Estimates, from a fitted model

For each compound: ML-estimated volume per atom [Å³]; ML-estimated Debye temperature [kelvins]; ML-estimated thermal conductivity κ [W/(m K)]; ML-estimated coefficient of linear thermal expansion [ppm/K]
LiCr2BiO8 = 12.80, 337, 1.68, 13.8
Cs2GeS3 = 33.8, 145, 0.79, 26.8
In₀.₂La₀.₈S = 26.2, 249, 8.3, 12.4
TiIr₀.₈Pt₀.₂ = 15.11, 330, 14.7, 9.2
BiC₆Si₂.₂₅N₀.₇₅H₆Cl₄ (No. 2) = 16.56, 188, 1.83, 24.7
RbNaO₃ = 16.45, 278, 1.23, 34.3
Cd2SnAs4 = 25.4, 207, 1.30, 9.5
SrBe₂AuO₃F₃ = 12.40, 364, 2.71, 13.7